Compound & Symmetry & Theory & Color coordinate L* \\
\hline
Ca2La10Y3Se16 & Fm-3m & ML-r2SCAN+rVV10 & 42.0 \\
CuMgSb & F$\bar{4}$3m & ML-r2SCAN meta-GGA & 74.2 \\